Estimates for ideal, clean interfaces

According to surrogate r²SCAN+rVV10, Fm-3m Au(111)/P-3m1 CaMg2Bi2(0001) (remark: this method failed a lab check: work of separation) has a work per unit area to separate the interface into two free surfaces of 1.44 J m-2.
According to surrogate r²SCAN+rVV10, P-3c1 Mg4Nb2O9(0001)/P4/nmm BiOF(001) has a work per unit area to separate the interface into two free surfaces of 0.8 J m-2.
At the surrogate r²SCAN+rVV10 level, I4/mmm Pt2Si(112) on P4/mmm FePt(101) shows a work per unit area to separate the interface into two free surfaces of 3.1 J m-2.
At the surrogate r²SCAN+rVV10 level, Pnma BiCuS2(001)/P-43m Cu3TaTe4(100) shows a work per unit area to separate the interface into two free surfaces of 0.52 J m-2.